| compound | symmetry | theory | hydrostatic bulk modulus [GPa] |
|---|---|---|---|
| monoclinic Al1 Mn2 N6 Y1 Zr2 | Cm | ML-DFT (r2SCAN) | 168 |